Provenance: each value below was estimated by a machine-learned model emulating the named method, and none was calculated or measured. Some random noise has been added.

The ML-HSE06 result for the association energy (energy released on pairing, with all species neutral) of the nearest-neighbour pair of an interstitial Zn atom and the Nb interstitial in Si is 0.9 eV.
Going by ML-HSE06, the neutral-pair binding energy (positive when the pair is more stable than its separate neutral parts) for the nearest-neighbour configuration of a single Co atom replacing Si and substitutional Mn on the Si site in silicon should be 1.8 eV.
Within the ML-r2SCAN approximation, the dopant segregation energy (positive if the dopant prefers the semiconductor interior to every interface site) for Te on a host lattice site at the junction of RhSi and SiGe(001) (remark: an idealized interface) takes the value about -2.0 eV.
The entry for S on the O sublattice directly beside one As atom in place of a host O atom in litharge-type SnO records the ML-HSE06 neutral-pair binding energy (positive when the pair is more stable than its separate neutral parts) as 0.1 eV.
With exchange and correlation described by ML-r2SCAN+rVV10, the relaxed work of separation (impurity left on the energetically preferred surface) for TiN(001) bonded to FeSi-type CoSi(001) with N at 7.8 atoms per nm² in between (remark: this method has passed no lab check, and failed one on pairs that react) is 2.08 J/m2.
Next is one Zr atom in place of a host Sc atom directly beside an extra F atom between lattice sites in bixbyite Sc2O3, where ML-HSE06 puts the defect-pair binding energy (all species neutral, positive for attraction) at 4.8 eV.
For the Os(0001)/tetragonal zirconia-type HfO2(101) stack with an amount of B equivalent to 0.43 ML between the layers (remark: this method failed a lab check: a work of adhesion's change between two substrates), the relaxed work of separation expected from ML-r2SCAN+rVV10 is about 2.4 J/m2.
The ML-r2SCAN interface segregation energy (referenced to the dopant inside the semiconductor, negative if the best interface site attracts it) for the Mn interstitial at the interface of Si(110) with an overlayer of Y2Au (remark: an idealized interface) is -2.0 eV.
The ML-HSE06 pairwise binding energy for substitutional Mg on the Ge site and the Sb_Ge substitutional defect on neighbouring sites in SiGe (F-43m) (remark: all defects neutral) is 1.34 eV.
When interstitial Fe at the interface of SiGe(001) with an overlayer of Ni2Si (Co2Si type) (remark: an idealized interface) is treated with ML-r2SCAN, the dopant segregation energy (best interface site relative to the semiconductor interior, negative if the interface is preferred) is about -2.2 eV.
For the nearest-neighbour configuration of one Re atom in place of a host Hf atom and the V_O defect in polar orthorhombic HfO2, the neutral-pair binding energy (positive when the pair is more stable than its separate neutral parts) at the ML-HSE06 level of theory is 3.2 eV.
When the nearest-neighbour pair of substitutional S on the O site and the Zr-on-Ga substitution in Ga2O3 (C2/m) (remark: all defects neutral) is treated with ML-HSE06, the pair binding energy is -0.7 eV.
What does ML-r2SCAN give for the interfacial work of separation of a film of W(110) on LaScO3(100) (orthorhombic perovskite structure) with 1.00 ML of N at the interface (remark: not checked against measurements)? 0.2 J/m2.
For a defect pair in germanium with an interstitial Mo atom next to substitutional Zr, the pair stabilization energy (energy saved by combining two neutral defects into a neutral complex) expected from ML-HSE06 is 1.78 eV.
If you need the trap binding energy (last interstitial only, all species neutral, positive if trapped) for the Hf interstitial trapped by a cluster of three Te substituted next to a vacancy in germanium, ML-HSE06 gives 1.89 eV.
We consider an interface between NiGa (CsCl type) and Si(001) containing the Mg-on-Si substitution (remark: an idealized interface), for which the ML-r2SCAN segregation energy is -3.3 eV.
ML-HSE06 | the Mn_i defect in the first coordination shell of an interstitial O atom in SrTiO3 (remark: all defects neutral) | pair binding energy | about 3.63 eV
